These calculated values have been blurred a little, so none is exact

approximate HSE06 run on hexagonal La2O3 (P-3m1), Si substituting for La and the Al-on-La substitution on neighbouring sites finished: stabilization energy of the pair in Al_La(+1) + Si_La(+1) → Al_La–Si_La(+2) = 0.01 eV
approximate HSE06 run on rock-salt MgO, N substituting for O next to N in place of one O atom finished: fixed-charge binding energy (q = -2) = -0.26 eV
approximate HSE06 run on α-quartz SiO2, missing Si atom beside Hf in place of one Si atom (remark: a lower state of Hf_Si–v_Si(+1) may be missing; Hf_Si–v_Si can rearrange into a lower defect) finished: binding energy evaluated at the valence band's top = 3.69 eV
approximate HSE06 run on wurtzite GaN (P63mc), Mg_Ga-Mg_Ga pair finished: binding energy (positive if they attract) (Mg_Ga(-1) + Mg_Ga(0) → Mg_Ga–Mg_Ga(-1)) = 0.91 eV
approximate HSE06 run on tetragonal SrTiO3, H_i defect as a nearest neighbour of an empty Sr lattice site (remark: sensitive to the host's soft mode; the perfect host can distort, which the reference lacks; the host may rearrange around v_Sr–H_i(+1); the host may rearrange around v_Sr(0)) finished: binding energy (attraction positive) for v_Sr(0) + H_i(+1) → v_Sr–H_i(+1) = 1.08 eV
approximate HSE06 run on rhombohedral LaAlO3, complex of Mg substituting for Al and the O vacancy finished: reaction energy gain for Mg_Al(-1) + v_O(+1) → Mg_Al–v_O(0) = 0.42 eV
approximate HSE06 run on zinc-blende InP, 1NN complex of the H interstitial with substitutional N on the P site finished: binding energy of the +1 complex = 1.11 eV
approximate HSE06 run on zircon-type HfSiO4, Si on Hf's site next to a vacancy of O (remark: some electrons of v_O(-3) may be the host's own) finished: binding energy (Fermi level at the conduction band's bottom) = -1.43 eV
approximate HSE06 run on 4H-SiC, complex of C on the Si site and Ti in place of one Si atom finished: Fermi-level-dependent binding energy at the conduction band's bottom = 0.11 eV
approximate HSE06 run on InGaZnO4 (P2/m), W replacing an In atom paired with a Zn atom occupying a Ga site, an ordered alloy finished: binding energy (attraction positive) for W_In(+1) + Zn_Ga(-1) → W_In–Zn_Ga(0) = 0.36 eV
approximate HSE06 run on orthorhombic Si2N2O, one B atom in place of a host Si atom next to the Al-on-Si substitution finished: association energy for Al_Si(-1) + B_Si(0) → Al_Si–B_Si(-1) = 0.11 eV
approximate HSE06 run on diamond-cubic Ge (Fd-3m), interstitial O next to interstitial O finished: energy released by the reaction O_i(0) + O_i(0) → O_i–O_i(0) = 0.86 eV
approximate HSE06 run on alpha-Al2O3, Ga on Al's site next to Mg on Al's site finished: association energy for Ga_Al(0) + Mg_Al(+1) → Ga_Al–Mg_Al(+1) = 0.01 eV
approximate HSE06 run on monoclinic ZrO2, yttrium at a zirconium site next to a vacant oxygen site finished: binding energy (positive if they attract) (between neutral defects) = 4.26 eV
approximate HSE06 run on wurtzite ZnO, Zn vacancy with one Ga atom in place of a host Zn atom as its nearest neighbour finished: binding energy (positive if they attract) (Ga_Zn(+1) + v_Zn(-1) → Ga_Zn–v_Zn(0)) = 1.11 eV
approximate HSE06 run on diamond cubic Si (Fd-3m), boron at a silicon site paired with indium on the silicon site finished: energy lowering upon pairing, B_Si(-1) + In_Si(0) + h⁺ → B_Si–In_Si(0) = 0.78 eV
approximate HSE06 run on baddeleyite-type HfO2, complex of Ta on the Hf sublattice and one Mg atom in place of a host Hf atom at nearest-neighbour separation finished: binding energy of the pair in charge state -3 = 0.07 eV
approximate HSE06 run on wurtzite AlN, Si at an Al site next to Zn substituting for Al finished: Fermi-level-dependent binding energy at mid-gap = 0.56 eV
approximate HSE06 run on beta-Ga2O3 (C2/m), complex of fluorine replacing an oxygen atom and the gallium vacancy (remark: v_Ga can rearrange into a lower defect) finished: charge-neutral pair binding energy = 3.65 eV
approximate HSE06 run on rutile SnO2, zinc substituting for tin beside tantalum at a tin site finished: binding energy (positive if they attract) (between neutral defects) = 2.86 eV
approximate HSE06 run on rutile TiO2, complex of magnesium replacing a titanium atom and a magnesium atom occupying a titanium site (remark: sensitive to the host's soft mode; Mg_Ti–Mg_Ti(-4) may not be converged) finished: binding energy (positive if they attract) (Fermi level at the host's own trapped electron's level) = 0.5 eV
approximate HSE06 run on zinc-blende GaAs, Ga on As's site next to Se on As's site finished: neutral-state association energy = 0.95 eV
approximate HSE06 run on zinc-blende GaP, complex of S on the P site and interstitial H finished: binding energy of the 0 complex = 0.59 eV
approximate HSE06 run on cubic BN, Si on B's site next to a vacancy of B finished: binding energy, neutral complex from neutral partners = 5.55 eV
approximate HSE06 run on Hf0.5Zr0.5O2 in hafnia's polar orthorhombic form, with Hf and Zr in alternate (001) planes, nearest-neighbor pair of Y at a Zr site and a N atom occupying an O site finished: pair binding energy for a Fermi level at mid-gap = -0.47 eV
approximate HSE06 run on zinc-blende SiGe, complex of a B_Ge substitution and gallium substituting for silicon, an ordered alloy finished: binding energy (Fermi level at the conduction band's bottom) = -0.08 eV
approximate HSE06 run on bulk 2H-MoS2, single Nb atom replacing Mo immediately neighbouring a vacancy left by a missing Mo atom finished: neutral complex dissociation energy = 0.69 eV
approximate HSE06 run on diamond, Mg_C-Sn_C complex finished: binding energy (attraction positive) for Mg_C(0) + Sn_C(0) → Mg_C–Sn_C(0) = 5.61 eV
approximate HSE06 run on cubic Y2O3, H interstitial and the F_O substitutional defect side by side finished: binding energy (positive if they attract) (F_O(-1) + H_i(-1) → F_O–H_i(-2)) = 0.15 eV
approximate HSE06 run on tungstenite (WS2) (P63/mmc), complex of substitutional molybdenum on the tungsten sublattice and interstitial hydrogen finished: binding energy of the pair in charge state -1 = 0.83 eV